{"formula": "tetragonal RbPdAsS₄", "sg": "I4/mcm", "xc": "ML-r²SCAN+rVV10 shifted to the HSE06 gap", "energy at which direct absorption first reaches 10 per micrometre [eV]": 3.44}
{"formula": "C8H10Cl3PRu", "sg": "P-1", "xc": "ML-r²SCAN+rVV10 shifted to the HSE06 gap", "energy at which direct absorption first reaches 10 per micrometre [eV]": 4.44}
{"formula": "Na2CdZn2O4", "sg": "C2/m", "xc": "ML-r²SCAN shifted to the HSE06 gap", "energy at which direct absorption first reaches 10 per micrometre [eV]": 3.80}
{"formula": "monoclinic Li₃ZrBi₃Se₄S₄", "sg": "Pc", "xc": "ML-r²SCAN shifted to the HSE06 gap", "energy at which direct absorption first reaches 10 per micrometre [eV]": 2.35}
{"formula": "tetragonal Mg₆PdNiO₈", "sg": "P4/mmm", "xc": "ML-r²SCAN+U shifted to the HSE06 gap", "energy at which direct absorption first reaches 10 per micrometre [eV]": 3.48}
{"formula": "trigonal Li₂HfBr₆", "sg": "P3̄1m", "xc": "ML-r²SCAN+rVV10 shifted to the HSE06 gap", "energy at which direct absorption first reaches 10 per micrometre [eV]": 4.56}
{"formula": "orthorhombic Na₂CaAlF₇", "sg": "Pmna", "xc": "ML-r²SCAN+U shifted to the HSE06 gap", "energy at which direct absorption first reaches 10 per micrometre [eV]": 10.19}
{"formula": "trigonal KTa₂Te₃H₁₁C₁₂O₃", "sg": "P3m1", "xc": "ML-r²SCAN+rVV10 shifted to the HSE06 gap", "energy at which direct absorption first reaches 10 per micrometre [eV]": 2.35}
{"formula": "orthorhombic Bi₃ScO₆", "sg": "Cmc2₁", "xc": "ML-r²SCAN+U shifted to the HSE06 gap", "energy at which direct absorption first reaches 10 per micrometre [eV]": 4.01}
{"formula": "orthorhombic Ag₂H₂P₂O₇", "sg": "Fddd", "xc": "ML-r²SCAN shifted to the HSE06 gap", "energy at which direct absorption first reaches 10 per micrometre [eV]": 6.77}
{"formula": "orthorhombic BaPbGa₄O₈", "sg": "Imm2", "xc": "ML-r²SCAN shifted to the HSE06 gap", "energy at which direct absorption first reaches 10 per micrometre [eV]": 5.05}
{"formula": "tetragonal MgCdSn₂As₄", "sg": "I4̄", "xc": "ML-r²SCAN+rVV10 shifted to the HSE06 gap", "energy at which direct absorption first reaches 10 per micrometre [eV]": 2.01}
{"formula": "Y2Th2S7", "sg": "Cm", "xc": "ML-r²SCAN shifted to the HSE06 gap", "energy at which direct absorption first reaches 10 per micrometre [eV]": 3.46}
{"formula": "monoclinic C₁₀H₂₄BrN₂NaI₅", "sg": "C2", "xc": "ML-r²SCAN+rVV10 shifted to the HSE06 gap", "energy at which direct absorption first reaches 10 per micrometre [eV]": 2.94}
{"formula": "monoclinic Bi₃SbSe₆", "sg": "P2₁/m", "xc": "ML-r²SCAN+rVV10 shifted to the HSE06 gap", "energy at which direct absorption first reaches 10 per micrometre [eV]": 1.85}
{"formula": "monoclinic Rb₄UTe₄", "sg": "C2/m", "xc": "ML-r²SCAN shifted to the HSE06 gap", "energy at which direct absorption first reaches 10 per micrometre [eV]": 3.03}
{"formula": "monoclinic CsKVSeAs₂", "sg": "C2/m", "xc": "ML-r²SCAN+rVV10 shifted to the HSE06 gap", "energy at which direct absorption first reaches 10 per micrometre [eV]": 1.78}
{"formula": "monoclinic Cs₂PtTe₂", "sg": "C2/m", "xc": "ML-r²SCAN+rVV10 shifted to the HSE06 gap", "energy at which direct absorption first reaches 10 per micrometre [eV]": 2.40}
{"formula": "monoclinic C₆H₄As₂O₄", "sg": "P2₁/c", "xc": "ML-r²SCAN+rVV10 shifted to the HSE06 gap", "energy at which direct absorption first reaches 10 per micrometre [eV]": 4.01}
{"formula": "tetragonal Sr₃Zn₂Ni₄Pb₃F₂₄", "sg": "I4̄", "xc": "ML-r²SCAN shifted to the HSE06 gap with spin–orbit coupling", "energy at which direct absorption first reaches 10 per micrometre [eV]": 6.12}
{"formula": "AgPt2SeS2", "sg": "C2/m", "xc": "ML-r²SCAN+rVV10 shifted to the HSE06 gap", "energy at which direct absorption first reaches 10 per micrometre [eV]": 1.35}
{"formula": "triclinic Si₂Mo₃W₃S₂₆", "sg": "P1̄", "xc": "ML-r²SCAN+rVV10 shifted to the HSE06 gap", "energy at which direct absorption first reaches 10 per micrometre [eV]": 2.79}
{"formula": "Lu3ScInFe3O12", "sg": "C2/c", "xc": "ML-r²SCAN+U shifted to the HSE06 gap", "energy at which direct absorption first reaches 10 per micrometre [eV]": 4.20}
{"formula": "orthorhombic Ge₈SeS₁₂O₃", "sg": "Pnc2", "xc": "ML-r²SCAN+rVV10 shifted to the HSE06 gap", "energy at which direct absorption first reaches 10 per micrometre [eV]": 4.01}
{"formula": "Sr3Zn5Sc2O11", "sg": "P63mc", "xc": "ML-r²SCAN shifted to the HSE06 gap", "energy at which direct absorption first reaches 10 per micrometre [eV]": 5.01}
{"formula": "CsTl2PaF8", "sg": "I-4m2", "xc": "ML-r²SCAN shifted to the HSE06 gap", "energy at which direct absorption first reaches 10 per micrometre [eV]": 5.03}
{"formula": "tetragonal Mg₂Be₂Cd₃Te₃Se₄", "sg": "I4̄2m", "xc": "ML-r²SCAN+rVV10 shifted to the HSE06 gap", "energy at which direct absorption first reaches 10 per micrometre [eV]": 3.51}
{"formula": "cubic NaCaCrCl₆", "sg": "F4̄3m", "xc": "ML-r²SCAN shifted to the HSE06 gap", "energy at which direct absorption first reaches 10 per micrometre [eV]": 4.55}
{"formula": "monoclinic BiSbI₂Br₂Cl₂", "sg": "C2/m", "xc": "ML-r²SCAN+rVV10 shifted to the HSE06 gap", "energy at which direct absorption first reaches 10 per micrometre [eV]": 3.35}
{"formula": "monoclinic C₁₇H₁₈O₄S", "sg": "P2₁", "xc": "ML-r²SCAN+rVV10 shifted to the HSE06 gap", "energy at which direct absorption first reaches 10 per micrometre [eV]": 4.76}
{"formula": "orthorhombic SrSiB₂O₆", "sg": "P2₁2₁2₁", "xc": "ML-r²SCAN shifted to the HSE06 gap", "energy at which direct absorption first reaches 10 per micrometre [eV]": 8.80}
{"formula": "cubic Na₈Ca₈SiSnP₈", "sg": "Fd3̄m", "xc": "ML-r²SCAN shifted to the HSE06 gap", "energy at which direct absorption first reaches 10 per micrometre [eV]": 2.11}